Estimates for ideal, clean interfaces

ML-predicted r2SCAN+rVV10 run on Fm-3m Au(111) on I-42d CuAlTe2(001) (remark: this method failed a lab check: work of separation) finished: W_sep = 1 J/m²
ML-predicted r2SCAN+rVV10 run on Fm-3m ZrN(100) on Pm-3m ScRh3(111) finished: W_sep = 2.9 J/m²